Q: What does ML-r2SCAN with HSE06 band edges give for Na on Ba's site in Ba7Zr(BO3)6 [R-3] (in the growth that favours it most) (remark: further charges may be stable)?
A: The formation energy with Fermi level in mid gap is -0.2 eV.

Task: estimate the ML-r2SCAN+rVV10 with HSE06 band edges result for I-42m Cu2WS4(001) on P-4m2 AlBP2(112) [zincblende (110)].
Answer: valence offset (film less substrate) -0.9 eV

Q: What does ML-r2SCAN meta-GGA give for rhombohedral Sc4NiPt2Au [R-3m, no. 166]?
A: The formation energy is -1.0 eV per atom.

Q: What does ML-r2SCAN+rVV10 with HSE06 band edges give for Se on Cu's site in CuGaTeSe [Cc] (remark: further charges may be stable)?
A: The transition level above valence band (+1/0) is 0.4 eV.

Q: What does ML-r2SCAN+rVV10 give for Pb(111)/LiAlO2(100) (γ-LiAlO2 type) (remark: this method failed a lab check)?
A: The work of separation is 0.3 J/m².

Q: What does an ML model of a dielectric-dependent hybrid+SOC give for Ba0.5Ca0.5Hf0.25Sn0.75O3/Ba0.5Sr0.5HfO3 on Ba0.5Pb0.5ZrO3(001) (remark: this method failed a lab check)?
A: The hole barrier from the first layer into the second is -0.1 eV.

Task: estimate the ML model of a dielectric-dependent hybrid+SOC result for β-AlIn0.25Ga0.75O3/β-Al1.25In0.25Ga0.5O3 on β-Al0.5Ga1.5O3(010) (remark: this method failed a lab check).
Answer: electron barrier from the first layer into the second 0.1 eV

Task: estimate the ML-r2SCAN+rVV10 result for the single-layer Bi2Te3/Sn(101) interface.
Answer: unrelaxed work of separation 0.4 J/m²

Task: estimate the ML-r2SCAN+U result for monoclinic CaLa7Mn8O24 [Pm, no. 6].
Answer: formation energy -3.0 eV per atom

Q: What does ML-HSE06 hybrid DFT give for orthorhombic SrZn(BO3)F [Pnma, no. 62]?
A: The estimated band gap is 5.4 eV.

Q: What does ML-HSE06 hybrid DFT give for the N_Se defect in hexagonal MgSe [P6_3mc, no. 186] (remark: further charges may be stable)?
A: The transition level above valence band (0/-1) is 0.8 eV.

Q: What does ML-r2SCAN meta-GGA give for tetragonal Mg2Al6Cu3Ru2Pt4 [I4/mmm, no. 139]?
A: The shear modulus is 77 GPa.

Task: estimate the ML-r2SCAN+rVV10 result for glassy Te25.9B4.4Si3.7O65.9 (remark: a learned potential made the glass).
Answer: density 5.0 g/cm³

Task: estimate the ML-r2SCAN meta-GGA result for the (001) surface of Lu3SiMo3O11 [P21/m].
Answer: ionization energy 4.0 eV

Task: estimate the ML-r2SCAN+rVV10 result for Ni(001)/Ta-terminated Ta2B(001) (CuAl2 type) (remark: this method failed a lab check).
Answer: work of separation 5.6 J/m²

Q: What does ML-r2SCAN meta-GGA give for orthorhombic MnAl4(013) surface [Imma, no. 74]?
A: The work function is 4.2 eV.

Q: What does ML-r2SCAN meta-GGA give for the (01-13) surface of MgSi5 [P-3m1]?
A: The work function is 4.5 eV.

Q: What does ML-r2SCAN+rVV10 give for glassy Si–Al–O–N (31.9 at.% Si, 2.4 at.% Al, 62.4 at.% O and 3.3 at.% N) (remark: a learned potential made the glass)?
A: The density is 2.3 g/cm³.

Q: What does ML-r2SCAN meta-GGA give for orthorhombic VNiPd [Pmmn, no. 59]?
A: The shear modulus is 76 GPa.

Task: estimate the ML-HSE06+SOC result for GaAs/In0.3125Al0.6875As0.25P0.75 grown on Bi(110) (remark: this method failed a lab check).
Answer: electron barrier from the first layer into the second 0.6 eV

Task: estimate the ML-GW (G0W0@r2SCAN) result for triclinic Sn4Se3S [P-1, no. 2].
Answer: estimated band gap 1.3 eV

Q: What does ML-r2SCAN meta-GGA give for monoclinic La3BaAg2 [C2/m, no. 12]?
A: The shear modulus is 11 GPa.

Task: estimate the ML-r2SCAN+rVV10 result for cubic Cs2BaGeF6 [Fm-3m, no. 225].
Answer: hole mass 1.7 m_e

Q: What does ML-r2SCAN+rVV10 give for rhombohedral BaCaCuAl(11-20) surface [R3m, no. 160]?
A: The work function is 2.8 eV.